Surrogate-model predictions

| Compound | Theory | Remark | Work of separation W_sep [J/m^2] |
|---|---|---|---|
| Mo3Al2C(100) [P4132]/LiTl(100) [Pm-3m] junction | estimated r²SCAN+rVV10 | - | 2.3 |
| Mo(100) [Im-3m]/BAsO4(100) [I-4] junction | estimated r²SCAN+rVV10 | this method failed a lab check: work of separation | 2.9 |